formula  functional  remark  ΔEf [eV per atom]
amorphous Ge21Sb3S76  ML-r2SCAN+D3  a learned potential made the glass  -0.16
amorphous Si46Ta22Mg19Al13 oxynitride with 40% N  ML-DFT (r2SCAN)  a learned potential made the glass  -2.14